Output of a DFT surrogate for possibly hypothetical materials (not calculations)

Compound & Space group & System & Theory & Remark & Result \\
\hline
6H-Ba$_4$Ta$_2$O$_9$ & P6$_3$/m & F atom occupying an O lattice site (F$_\text{O}$) & ML-HSE06 & further charges may be stable & acceptor ionization energy (0/-) 5.06 eV \\
cesium lanthanum gadolinium chloride (Cs$_3$La$_2$GdCl$_{12}$) & P1 & - & ML-r2SCAN+rVV10 & - & effective mass of a hole (m*$_h$) 8.2 m_e \\
intermetallic CuZn$_2$Al$_6$ & Immm & - & ML-r²SCAN & - & E$_{form}$ -0.05 eV/atom \\
Y4Zr6N11 & Cmcm & - & ML-r²SCAN & - & shear modulus G 133 GPa \\
intermetallic Lu$_5$Ga$_3$NiRu$_3$ & P2$_1$/m & - & ML-r²SCAN & - & bulk modulus K 108 GPa \\
CoSiTa2O8 & Immm & - & ML-r2SCAN+U & - & estimated band gap E$_g$ 2.72 eV \\
B2 YPd & - & neutral Pd monovacancy (V$_\text{Pd}$), Pd-rich & ML-r²SCAN & - & defect formation energy 1.87 eV \\
DyS & P4/mmm & - & ML-r²SCAN & - & free-carrier plasma frequency 5.75 eV \\
cadmium bismuth antimonide (CdBiSb) & P2$_1$/m & - & ML-r2SCAN+rVV10 & - & bulk modulus K 38.2 GPa \\
NdZnB$_5$O$_{10}$ & P2$_1$/c & - & ML-r²SCAN & - & electron effective mass m* 0.88 m_e \\
rubidium potassium gallium fluoride (Rb$_2$KGaF$_6$) & Fm-3m & - & ML-r²SCAN & - & effective mass of a hole (m*$_h$) 10.1 m_e \\
iron scandium selenide (FeScSe$_3$) & P-6m2 & - & ML-r2SCAN+rVV10 & - & E$_{form}$ -1.03 eV/atom \\
Tl$_2$TeSe$_4$ (001) surface & C2/m & from the bulk band edges & ML-r2SCAN+rVV10 & - & VBM depth below vacuum 4.68 eV \\
Co$_6$Ge$_3$C (100) surface & C2 & - & ML-RPBE & - & E$_{ad}$ of S using RPBE -1.11 eV \\
TiGe3O8 & P21/m & (012) surface & ML-RPBE & - & E$_{ad}$ of O using RPBE 3.38 eV \\
ZnTa$_2$(V$_2$O$_7$)$_3$ & P2$_1$/c & interchange of one Ta atom and one Zn atom, charge: 0 & ML-r²SCAN & - & swap energy ΔE$_{swap}$ for two nearby atoms 1.07 eV \\